Values estimated by a neural network for materials that may not exist:

Ba3CaSi2 (Ibam), Sm on Ca's site, in the growth that favours it most
functional: ML-r2SCAN with HSE06 band edges
remark: further charges may be stable
energy of defect formation with the Fermi level at the gap centre: -0.14 eV

Ag2CdSiTe2S2 (Fmm2), Br on Te's site, in the growth that favours it most
functional: ML-r2SCAN+rVV10 with HSE06 band edges
remark: further charges may be stable
energy of defect formation with the Fermi level at the gap centre: 0.66 eV

CaZn8As2SeO13 (R3m), O monovacancy (VO), in the growth environment that most promotes this defect
functional: ML-r2SCAN with HSE06 band edges
remark: further charges may be stable
energy of defect formation with the Fermi level at the gap centre: 0.64 eV

Ba3SbN (P63/mmc), substitutional Te impurity at the Sb site (TeSb), in the growth environment that most promotes this defect
functional: ML-r2SCAN+rVV10 with HSE06 band edges
remark: further charges may be stable
energy of defect formation with the Fermi level at the gap centre: -0.01 eV

LiBSe2 (Pna21), Cr on Li's site, in the growth that favours it most
functional: ML-r2SCAN with HSE06 band edges
remark: further charges may be stable
energy of defect formation with the Fermi level at the gap centre: 1.90 eV

Ti2ON2 (P1), substitutional Lu impurity at the Ti site (LuTi)
functional: an ML model of the study of a defect (r2SCAN, against HSE06's band edges)
remark: further charges may be stable
mid-gap defect formation energy in the most favourable chemical-potential limit: 2.24 eV

Mg3Tl2Mo2O12 (P2/m), Li in an interstitial position (Li_i)
functional: an ML model of the study of a defect (r2SCAN, against HSE06's band edges)
remark: further charges may be stable
mid-gap defect formation energy in the most favourable chemical-potential limit: 0.07 eV

La3Au3Bi4 (I-43d), Er on La's site, in the growth that favours it most
functional: ML-r2SCAN+rVV10 with HSE06 band edges
remark: further charges may be stable
energy of defect formation with the Fermi level at the gap centre: 0.21 eV

YGaO3 (Pnma), substitutional Ti impurity at the Y site (TiY), in the growth environment that most promotes this defect
functional: ML-r2SCAN with HSE06 band edges
remark: further charges may be stable
energy of defect formation with the Fermi level at the gap centre: 0.95 eV

AgIn2PS2 (I-4m2), In monovacancy (VIn), in the growth environment that most promotes this defect
functional: ML-r2SCAN with HSE06 band edges
remark: further charges may be stable
energy of defect formation with the Fermi level at the gap centre: 3.09 eV

HgZn3O4 (Pmn21), Li on Zn's site
functional: an ML model of the study of a defect (r2SCAN, against HSE06's band edges)
remark: further charges may be stable
mid-gap defect formation energy in the most favourable chemical-potential limit: 1.21 eV

BaZnSnS4 (Fdd2), substitutional Al impurity at the Sn site (AlSn), in the growth environment that most promotes this defect
functional: ML-r2SCAN+rVV10 with HSE06 band edges
remark: further charges may be stable
energy of defect formation with the Fermi level at the gap centre: 0.19 eV